Q: What does ML-r2SCAN+rVV10 with HSE06 band edges give for the antimony (0001)–bismuth oxybromide monolayer interface (remark: this method failed a lab check)?
A: The Schottky barrier to the conduction band is -0.2 eV.

Task: estimate the ML-r2SCAN+rVV10 result for melt-quenched amorphous Te-Se-Ge (15 at.% Se and 4 at.% Ge, balance Te) (remark: a learned potential made the glass).
Answer: formation energy per atom 0.1 eV/atom